Estimates, from a fitted model

For each compound: ML-estimated Debye θ [K]; ML-estimated enthalpy of formation [eV/atom]
PGa3, 310, -0.22
GdCu4Co, 300, -0.16
PtAlY, 240, -1.1
NdNiPO, 310, -2.1
AlPt3Cd, 260, -0.69
CoCu2Te4Sn, 210, -0.18
Ca1.99Li0.01Ge0.8Sn0.2, 300, -0.70
Ta3O4, 420, -2.5
Ba3CoWO6, 300, -2.6
Ru0.95Hf0.05, 500, -0.05
PtAlTa, 310, -0.75
Pb2K2Se5, 140, -0.67
K3Sb11, 150, -0.21
NdH4Hf6N2O7, 390, -2.5
NbBTi, 610, -0.65
Nb4ReSi3 (I4/mcm), 430, -0.64
Ta0.4Nb0.6As, 410, -0.69
NbCs3S4 (Pnma), 140, -1.5
Pb0.98Mo0.02O (Pbcm), 160, -1.2
Ni0.8075Fe0.0425V2Se4, 270, -0.76
O0.48Re0.52 (Im-3m), 380, -0.75
MnRh0.7Pd0.3Bi3, 110, -0.17
Mo6Ni6O, 460, -0.23
ScV6Ge6, 540, -0.45